Neural-network predictions for known or invented materials (not first-principles results):

osmium thallium fluoride (OsTl₃F₆) [Cmmm, no. 65] by ML-r2SCAN → log moment slope with log volume -0.02